crystal & method & remark & n-type Schottky barrier height [eV] \\
\hline
Cu2Sb on H-terminated diamond(111) & ML-r²SCAN with HSE06 band edges & this method failed a lab check & 4.90 \\
ScAg on Cd2SeTe(110) & ML-r²SCAN with HSE06 band edges & this method failed a lab check & -0.32 \\